To the reader: each result here is what a machine-learned model estimates the named functional would give, not a calculation or measurement. Some random noise has been added.

Density functional theory with ML-estimated HSE06 puts the interstitial trapping energy (energy before capture minus energy after, neutral charge states throughout) for the C3V complex in Si (Fd-3m) after capturing an interstitial Pd atom at 2.8 eV.
The ML-estimated r2SCAN data give the work of separation (relaxed, with the impurity staying on whichever surface gives the lower energy) for an overlayer of TiN(001) on AlF3(01-12) (rhombohedral trifluoride structure) with an amount of P equivalent to 1/3 ML at the buried interface (remark: not checked against measurements) as about 0.2 J/m².
Note on interstitial B where CoSi meets SiGe(110) (remark: an idealized interface): interfacial segregation energy (energy at the preferred interface site, taking the semiconductor interior as zero) with ML-estimated r2SCAN is -3.6 eV.
The table lists the ML-estimated r2SCAN relaxed work of separation (cost per unit area of detaching the film, with the impurity on the more favourable face) for an overlayer of Pt3Sn(111) on O-ended PdCoO2(0001) (delafossite structure) with 3.4 atoms/nm² of O at the buried interface (remark: not checked against measurements) as 1.3 J/m2.
Note on the CuPd(110)/delafossite-type PdCoO2(01-12) interface after the addition of 5.8e14 atoms/cm² of Si (remark: not checked against measurements): relaxed adhesion energy (work per area to split the interface, minimized over which surface keeps the impurity) with ML-estimated r2SCAN is 1.86 J/m2.
For the neutral complex binding energy for zinc-blende GaSb containing the V_Ga defect and the Ta_Ga substitutional defect as nearest neighbours, the ML-estimated HSE06 value is about 0.3 eV.
